# Neural-network predictions for real and hypothetical materials (not calculations)

With ML-G0W0 with spin-orbit coupling, we obtain for CsCu2FeSe3S (P1) an estimated band gap of 0.97 eV.
With ML-r²SCAN+rVV10, we obtain for the (001) face of K2ThTe3 (P21/m) a valence band maximum below the vacuum level of 3.32 eV.
With ML-r²SCAN, we obtain for Hf3Sc2Ti6VIn6Pt2 (Amm2) an estimated band gap of 0.00 eV.
Calculations on Na8Y3V9Ir4O24 (P3m1) with ML-HSE06 yield an estimated band gap of 1.26 eV.
Calculations on ordered BaTe0.25Se0.5S0.25 (Imma) with ML-r²SCAN and r²SCAN+rVV10 yield an ε(0) of 12.7.
Calculations on melt-quenched amorphous 71.7HfO2·13.2Al2O3·12.6Nb2O5·2.5ZnO with ML-r²SCAN+rVV10 (remark: a learned potential made the glass) yield an energy of formation ΔEf of -3.42 eV/atom.
Calculations on the InP0.5Sb0.5/In0.25Al0.125Ga0.625As0.5Sb0.5 interface, coherently strained to (110)-oriented GaSb with ML-HSE06+SOC (remark: this method failed a lab check) yield a valence band offset (InP0.5Sb0.5 relative to In0.25Al0.125Ga0.625As0.5Sb0.5) of -0.06 eV.
Calculations on Cu2GaSbO6 (P21/m) (calculated at 300 K) with ML-r²SCAN+U yield a monoisotopic lattice thermal conductivity of 9.9 W/m-K.
With ML-r²SCAN+rVV10, we obtain for a cubic TiC(100)/monoclinic SrNb2O6(010) stack (remark: this method failed a lab check) a work of separation per unit area of 1.07 J/m².
With ML-r²SCAN+rVV10, we obtain for RhTiTe4 (P2/m) an estimated band gap of 0.00 eV.
Calculations on LaZn3N3 (P63/mmc) with ML-HSE06 yield an ε(0) of 27.5.
With ML-r²SCAN, we obtain for the (001) face of Ta2N3F (Fmmm) a valence band maximum below the vacuum level of 7.05 eV.